A fitted model's guesses for known or invented materials

## Sc2Cr2SbP4O19 (space group P21), evaluated at temperature T = 300 K
ML-r2SCAN+U results
median phonon lifetime (heat-carrying modes): 9 ps

## Pt3IrO8 (space group R-3m), evaluated at temperature T = 300 K
ML-r2SCAN+U+rVV10 results
median phonon lifetime (heat-carrying modes): 46 ps